Estimates for ideal, clean interfaces

surrogate r²SCAN+rVV10 run on fcc Pt (111)/orthorhombic RuGa2 (001) interface (remark: this method failed a lab check: work of separation) finished: separation work = 4.3 J/m2
surrogate r²SCAN+rVV10 run on MAX-phase Ti2GaN (0001)/cubic ZnS (111)B interface (remark: this method failed a lab check: work of separation) finished: separation work = 3.2 J/m2
surrogate r²SCAN+rVV10 run on cubic YMg (100)/tetragonal ThOS (001) interface (remark: this method failed a lab check: work of separation) finished: separation work = 1.7 J/m2
surrogate r²SCAN+rVV10 run on cubic Ti2C (100)/tetragonal FePt (001) interface finished: separation work = 4.1 J/m2